1. (111)-oriented HgRbTeSe3 surface (space group No. 14): ML-r2SCAN meta-GGA ionization energy 4.87 eV
2. (210)-oriented HfFeO3 surface (space group No. 62): ML-r2SCAN meta-GGA ionization energy 3.83 eV
3. (0001)-oriented Rb4Sb3TaO12 surface (space group No. 148): ML-r2SCAN meta-GGA ionization energy 4.21 eV
4. (10-2)-oriented Ta2TeS8 surface (space group No. 14): ML-r2SCAN meta-GGA ionization energy 5.45 eV